Estimates from a network trained on simulations for known or invented materials (not calculations)

At the ML-DFT (r2SCAN) level, C₅Hf₂N₁₀Sr (Pmmm) (remark: without LO-TO splitting) shows an ω_max(Γ) of 2323 cm⁻¹.